Estimated by a model fitted to DFT

- GaN, carbon-for-gallium substitution next to a nitrogen-on-gallium antisite: estimated HSE06 (remark: shallow levels aren't counted) double donor level (+2/+1) below Ec 1.9 eV
- monoclinic O2Zr, silicon-for-oxygen substitution next to a titanium-for-zirconium substitution: ML-predicted HSE06 (remark: shallow levels aren't counted) transition level (0/-2) above Ev 3.37 eV
- β-Si3N4 in P63/m, C on N's site next to C on Si's site: ML-estimated HSE06 pairing energy (positive = bound) for (C(N)–C(Si))^-3 formed from C(N)^-1 + C(Si)^-2 0.03 eV
- AlN, tin-for-aluminum substitution next to the sodium interstitial: surrogate HSE06 (remark: shallow levels aren't counted) double acceptor level (-1/-2) above Ev 5.5 eV
- InP, potassium interstitial next to the potassium interstitial: ML-estimated HSE06 pairing energy (positive = bound) for neutral defects -0.28 eV
- bixbyite In2O3 in Ia-3, Mo on In's site next to a vacancy of O: ML-HSE06 (remark: shallow levels aren't counted) transition level (+5/+4) above Ev 0.98 eV
- CaF2 in Fm-3m, Be on Ca's site next to Na on Ca's site: estimated HSE06 pairing energy (positive = bound) for (Be(Ca)–Na(Ca))^0 formed from Be(Ca)^+1 + Na(Ca)^-1 0.72 eV
- tungstenite (S2W) in P6_3/mmc, hexagonal, titanium-for-tungsten substitution next to the fluorine interstitial: estimated HSE06 pairing energy (positive = bound) for (Ti(W)–F(i))^-1 formed from Ti(W)^0 + F(i)^-1 0.39 eV